# Estimates from a network trained on simulations for known or invented materials

trigonal scandium sesquioxide(10-10) surface (space group P-3m1), from the bulk band edges
functional: ML-r2SCAN
ionization potential: 5.89 eV

Sr(BF4)2 (space group P-3m1), (10-11) surface, from the bulk band edges
functional: ML-HSE06
ionization potential: 11.39 eV

orthorhombic AcYTe3(001) surface (space group Cmcm), from the bulk band edges
functional: ML-r2SCAN+rVV10
ionization potential: 4.77 eV

ScAuN2 (space group P-4m2), (112) surface, from the bulk band edges
functional: ML-HSE06
ionization potential: 5.10 eV

Ca2InTaO6 (space group C2/m), (11-2) surface, from the bulk band edges
functional: ML-HSE06
ionization potential: 7.66 eV

orthorhombic La3ScO7(011) surface (space group Cmcm), from the bulk band edges
functional: ML-r2SCAN
ionization potential: 5.55 eV

orthorhombic CrSnF5(123) surface (space group Immm), from the bulk band edges
functional: ML-HSE06
ionization potential: 7.07 eV

orthorhombic In2HfO5(010) surface (space group Cmcm), from the bulk band edges
functional: ML-r2SCAN
ionization potential: 7.75 eV

orthorhombic Hg2BeS3(100) surface (space group Cmc21), from the bulk band edges
functional: ML-r2SCAN+rVV10
ionization potential: 5.97 eV

triclinic Ti16Sn3TeO40(10-1) surface (space group P1), from the bulk band edges
functional: ML-r2SCAN
ionization potential: 6.34 eV

ZnMn(SeO4)2 (space group R-3), (10-14) surface, from the bulk band edges
functional: ML-r2SCAN+U
ionization potential: 7.70 eV

Ba3LiTa3Ge2H2O14 (space group Pm), (100) surface, from the bulk band edges
functional: ML-r2SCAN
ionization potential: 5.77 eV

monoclinic Sr3B2Te6(001) surface (space group C2/c), from the bulk band edges
functional: ML-HSE06
ionization potential: 4.93 eV

hexagonal Ra3Cr2MoO9(11-20) surface (space group P63/mmc), from the bulk band edges
functional: ML-r2SCAN+U
ionization potential: 5.13 eV

orthorhombic SrCaMgSbAs(130) surface (space group Cmc21), from the bulk band edges
functional: ML-HSE06
ionization potential: 3.56 eV

monoclinic Ba24Sr11GaO36(100) surface (space group Pm), from the bulk band edges
functional: ML-r2SCAN
ionization potential: 2.13 eV

monoclinic Ca6Te5Se(131) surface (space group C2/m), from the bulk band edges
functional: ML-HSE06
ionization potential: 4.94 eV

Ag3TaS4 (space group C2/c), (11-1) surface, from the bulk band edges
functional: ML-r2SCAN
ionization potential: 5.47 eV

Cs2TeBr6 (space group Fm-3m), (100) surface, from the bulk band edges
functional: ML-r2SCAN+rVV10
ionization potential: 5.59 eV

triclinic Dy2CuTi4O12(111) surface (space group P-1), from the bulk band edges
functional: ML-r2SCAN
remark: 4f levels left out
ionization potential: 6.51 eV

monoclinic chromium antimony trisulfide(110) surface (space group P21/m), from the bulk band edges
functional: ML-HSE06
ionization potential: 5.40 eV

orthorhombic RbAgSe4(101) surface (space group P212121), from the bulk band edges
functional: ML-HSE06
ionization potential: 4.94 eV

orthorhombic CuUO3Cl(110) surface (space group Imma), from the bulk band edges
functional: ML-HSE06
ionization potential: 6.97 eV

hexagonal ZnGaAlO4(0001) surface (space group P63mc), from the bulk band edges
functional: ML-HSE06
ionization potential: 6.67 eV

Mg2Cu3Si3O11 (space group Pna21), (010) surface, from the bulk band edges
functional: ML-HSE06
ionization potential: 8.06 eV

InGa7As8 (space group F-43m), (100) surface, from the bulk band edges
functional: ML-r2SCAN
ionization potential: 4.79 eV

ScTaO4 (space group C2/m), (001) surface, from the bulk band edges
functional: ML-r2SCAN
ionization potential: 7.19 eV

tetragonal Ca4GeTe5(100) surface (space group I4), from the bulk band edges
functional: ML-r2SCAN+rVV10
ionization potential: 4.81 eV

monoclinic Ba4Be3GeN6(10-1) surface (space group P21/c), from the bulk band edges
functional: ML-HSE06
ionization potential: 2.45 eV

tetragonal iron orthovanadate(100) surface (space group I-4), from the bulk band edges
functional: ML-HSE06
ionization potential: 9.54 eV

monoclinic LuHf2As2IO8(011) surface (space group P21/c), from the bulk band edges
functional: ML-HSE06
ionization potential: 6.54 eV

triclinic RbTlO(114) surface (space group P-1), from the bulk band edges
functional: ML-HSE06
ionization potential: 3.53 eV